Machine-learning estimates, not calculations

{"compound": "SnO2", "space_group": "P42/mnm", "system": "Ga(O) diffusing via V(O) with charge +1, rutile", "method": "ML-predicted r2SCAN", "migration energy [eV]": 2.66}
{"compound": "TaN", "system": "Cd_Ta + V_Ta complex, WC-type", "method": "ML-r2SCAN", "migration barrier [eV]": 3.27}
{"compound": "Cu2O", "system": "+2 state of S in interstitial configuration, cuprite", "method": "ML-HSE06", "long-range migration barrier [eV]": 0.79}
{"compound": "MgO", "space_group": "Fm-3m", "system": "vacancy-assisted P on O sites (with V_O), q = -1, rock-salt", "method": "surrogate r2SCAN", "energy barrier for diffusion (excluding formation) [eV]": 4.95}
{"compound": "WSe2", "system": "diffusing B interstitials carrying total charge +1, bulk 2H", "method": "estimated HSE06", "migration barrier [eV]": 1.16}
{"compound": "C", "space_group": "Fd-3m", "system": "Co migration by the vacancy mechanism, diamond-cubic, on C's site, paired with a vacancy of C, charge -2", "method": "ML-predicted HSE06", "energy barrier for diffusion (excluding formation) [eV]": 6.55}
{"compound": "zinc-blende ZnS", "system": "Co on interstitial sites [0]", "method": "surrogate HSE06", "migration enthalpy [eV]": 0.4}
{"compound": "SiGe", "space_group": "F-43m", "system": "P migration by the interstitial mechanism, ordered zinc-blende, charge 0", "method": "surrogate r2SCAN", "kinetic barrier to long-range diffusion [eV]": 0.66}
{"compound": "Sc2O3", "space_group": "Ia-3", "system": "Br migration by the interstitial mechanism, bixbyite, charge +3", "method": "estimated r2SCAN", "hopping barrier for long-range diffusion [eV]": 1.99}
{"compound": "Mo", "system": "In_Mo with a neighbouring V_Mo, bcc", "method": "ML-r2SCAN", "long-range migration barrier [eV]": 1.69}
{"compound": "TiO2", "system": "In atom at an interstitial site in the +1 charge state, rutile", "method": "ML-estimated r2SCAN", "migration enthalpy [eV]": 1.06}
{"compound": "SrTiO3", "system": "F_i with charge -1, tetragonal", "method": "ML-estimated HSE06", "migration barrier [eV]": 1.04}